Learned estimates of DFT results for possibly hypothetical materials (not calculations):

At the ML-r²SCAN level, an orthorhombic Cs2ZnSi(100) slab in Cmcm shows an ionization potential (IP) of 1.37 eV.